Approximate values from a learned model for possibly hypothetical materials (not simulated directly).

Calculations on SrZn3HSeF7 (No. 38) with ML-r²SCAN yield a mean electron effective mass of 0.47 electron masses.